Machine-learning estimates, not calculations

| Crystal | Method | Remark | Work of separation [J/m²] |
|---|---|---|---|
| cubic KMgF3(100) on top of orthorhombic Ba2PdF6(100) | surrogate r2SCAN+rVV10 | - | 1.04 |
| perovskite NdScO3(001) on top of mullite-type Bi2Al4O9(100) | surrogate r2SCAN+rVV10 | - | 0.74 |
| fcc Pt(111) on top of tetragonal CuInSe2(110) | surrogate r2SCAN+rVV10 | this method failed a lab check: work of separation | 1.68 |
| cubic ZrRu(110) on top of cubic LaMg2(110) | surrogate r2SCAN+rVV10 | - | 2.6 |
| Fm-3m LiH(100) on R3m InSe(0001) | surrogate r2SCAN+rVV10 | - | 0.28 |
| tetragonal Nb21S8(110) on top of cubic AuZn(100) | surrogate r2SCAN+rVV10 | - | 3.7 |
| Fm-3m LaSb(100) on Fm-3m SrO(100) | surrogate r2SCAN+rVV10 | this method failed a lab check: work of separation | 0.58 |
| cubic Sc3InN(110) on top of fcc Al(111) | surrogate r2SCAN+rVV10 | - | 1.86 |
| tetragonal AgInSe2(101) on top of rock-salt LiI(110) | surrogate r2SCAN+rVV10 | - | 0.31 |
| I-42d CuBS2(110) on P4/mbm RbAlF4(100) | surrogate r2SCAN+rVV10 | - | 0.27 |
| I41md NbP(001) on Cmcm CaAg(010) | surrogate r2SCAN+rVV10 | - | 2 |
| delafossite PtCoO2(01-12) on top of tetragonal CoSn2(100) | surrogate r2SCAN+rVV10 | - | 1.65 |
| Pm-3m FeNi3(110) on Fm-3m LaTe(100) | surrogate r2SCAN+rVV10 | - | 2.19 |
| P-42m AgIn5Se8(001) on P63/mmc YCuO2(11-22) | surrogate r2SCAN+rVV10 | - | 0.83 |
| AgMg(110) on Al-ended Nb2AlC(0001) (211 MAX structure) | surrogate r2SCAN+rVV10 | this method has passed no lab check, and failed one on pairs that react | 2.45 |
| CrB-type TaB(010) on top of orthorhombic Ca3GeO(121) | surrogate r2SCAN+rVV10 | this method failed a lab check: work of separation | 1.59 |
| skutterudite CoSb3(110) on top of tetragonal HgCdTe2(100) [zincblende (110)] | surrogate r2SCAN+rVV10 | - | 0.92 |
| tetragonal Ni2B(110) on top of monoclinic CuNbO3(110) | surrogate r2SCAN+rVV10 | this method failed a lab check: work of separation | 1.66 |
| P21/c MoO2(010) on P4/mmm TiAl(101) | surrogate r2SCAN+rVV10 | - | 3.46 |
| P6/mmm YCu5(0001) on R-3m KNdTe2(10-11) | surrogate r2SCAN+rVV10 | this method failed a lab check: work of separation | 0.92 |
| rutile RuO2(100) on top of rock-salt MgO(100) | surrogate r2SCAN+rVV10 | this method failed a lab check: work of separation | 0.9 |
| hcp Os(10-11) on top of tetragonal AgAlSe2(110) | surrogate r2SCAN+rVV10 | this method failed a lab check: work of separation | 2.46 |
| Pm-3m LaB6(111) on Pna21 ZnCl2(110) | surrogate r2SCAN+rVV10 | this method failed a lab check: work of separation | 0.73 |
| Im-3m Mo(100) on Fm-3m BaF2(111) | surrogate r2SCAN+rVV10 | this method failed a lab check: work of separation | 0.86 |
| WC-type MoP(10-11) on top of cubic CuCl(110) | surrogate r2SCAN+rVV10 | this method failed a lab check: work of separation | 1.39 |
| orthorhombic ZrGe2(001) on top of fcc Cu(100) | surrogate r2SCAN+rVV10 | - | 2.59 |
| cubic LaSb(100) on top of scheelite-type CaZnF4(001) | surrogate r2SCAN+rVV10 | this method failed a lab check: work of separation | 0.85 |
| cubic Nb3Ge(110) on top of tetragonal K2PtCl4(001) | surrogate r2SCAN+rVV10 | this method failed a lab check: work of separation | 1.73 |
| I-4 Zr3Te(100) on Pm-3m BaNbO3(100) | surrogate r2SCAN+rVV10 | - | 2.54 |
| tetragonal Co2B(110) on top of γ′-Cu3Al(001) | surrogate r2SCAN+rVV10 | - | 3.85 |
| tetragonal MoSi2(001) on top of cubic BaTe(100) | surrogate r2SCAN+rVV10 | this method failed a lab check: work of separation | 0.85 |
| hexagonal Ti5Si3(10-10) on top of orthorhombic GeS(001) | surrogate r2SCAN+rVV10 | this method failed a lab check: work of separation | 2.98 |